| Crystal | Theory | Remark | n-type SBH [eV] |
|---|---|---|---|
| Pm-3m NiAl(110) on P21/c As2Se3(010) | ML-r²SCAN+rVV10 with HSE06 band edges | this method failed a lab check | 1.14 |
| Pnma Ir3Si4(100) deposited on P63mc CdSe(10-10) | ML-r²SCAN+rVV10 with HSE06 band edges | this method failed a lab check | 0.12 |
| Fm-3m Ca(100) deposited on Pnna BiTaO4(100) | ML-r²SCAN+rVV10 with HSE06 band edges | this method failed a lab check | 0.64 |
| Fm-3m Al(100) on P3121 AlPO4(10-10) | ML-r²SCAN+rVV10 with HSE06 band edges | this method failed a lab check | 0.72 |